ML-r²SCAN predicts that tetragonal Y16Sc4Sb5As15 [#119] has a formation energy with SOC of -1.6 eV/atom. ML-r²SCAN predicts that monoclinic ZrVO4F [#12] has a formation energy with SOC of -3.2 eV/atom.